Machine-learning estimates

ML-r2SCAN run on BO2 in Immm, #71 finished: elastic constant (C11) = 237 GPa
ML-r2SCAN+rVV10 and r2SCAN run on SnSiTe3 in P21/c finished: strongest infrared line's intensity = 314 km/mol
ML-r2SCAN run on ScAu6In in Pmm2, #25 finished: lowest plasmon = 10.8 eV
ML-r2SCAN run on SrY2Ag3 in P4/mmm, #123 finished: plasmonic quality −ε1/ε2 at 633 nm = 0.55